Estimated by a model fitted to DFT

## orthorhombic hafnium dioxide [No. 29], sodium–iron defect pair (Na_Hf–Fe_i)
ML-HSE results
remark: shallow levels aren't counted
double acceptor level (-/2-) below Ec: 2.66 eV